All values below are estimates from a machine-learned model of what the named method would give, not calculations or measurements. Some random noise has been added.

The work of adhesion (energy per area to part the interface into relaxed surfaces, leaving the impurity where the energy is lower) that surrogate r²SCAN+rVV10 assigns to a layer of Sb (0001) on a substrate of GaN (11-20) with 12.3 atoms of O per square nanometre sandwiched between them (remark: this method failed its lab check) is 0.45 J/m2.
The surrogate r²SCAN value of the best-site segregation energy for LaGa<sub>2</sub> on Ge (100) with an extra Nb atom between lattice sites at the interface (remark: an idealized interface) is about -2.3 eV.
For Be substituting for Si located at the Si (111)/HfN boundary (remark: an idealized interface), the interfacial segregation energy (energy at the preferred interface site, taking the semiconductor interior as zero) at the surrogate r²SCAN level of theory is about -1.71 eV.
As for the Ni–Br complex (Niᵢ–Br_O) in tetragonal TiSrO₃ (I4/mcm, #140), the binding energy (positive if they attract) (between neutral defects) with surrogate HSE06 comes out at -0.2 eV.
The surrogate r²SCAN data give the best-site segregation energy for Ru at an interstitial site at the plane of contact between Cu and Si (110) (remark: an idealized interface) as about -1.78 eV.
Surrogate HSE06 binding energy for neutral pair from neutral constituents (positive if bound) for the Br(Ge)-H(i) complex in zinc-blende Si0.5Ge0.5 (F-43m, ordered alloy phase): 2.3 eV.
[surrogate r²SCAN] The interface segregation energy for the As_Si substitutional defect sitting between the NiGa film and the Si (100) surface (remark: an idealized interface) is -0.52 eV.
Result for the interface between Ta (110) and LiYF<sub>4</sub> (101) containing C at a coverage of 0.83 ML (remark: this method failed a lab check: a work of adhesion's change between two substrates), surrogate r²SCAN+rVV10 level, relaxed separation work (lower of the values for leaving the impurity on the film or on the substrate): about 0.8 J/m2.
The surrogate HSE06 data give the binding energy of the complex (neutral defects, positive means attraction) for a vacancy of Hf next to Ba on Zr's site in HfZrO4 (Pc, an ordered alloy) as 0.84 eV.
Q: What is the surrogate HSE06 Eb (isolated defects minus complex) for neutral pair from neutral constituents for the complex formed by a phosphorus-for-tellurium substitution and an interstitial hydrogen atom in ZnTe (zinc telluride)? A: 2.61 eV.
The surrogate r²SCAN segregation energy per dopant atom for one C atom in an interstitial position at the Si (100) face beneath a layer of amorphous Al<sub>2</sub>Ti<sub>2</sub>O<sub>7</sub> (remark: an idealized interface; a learned potential made the glass) is -0.71 eV.
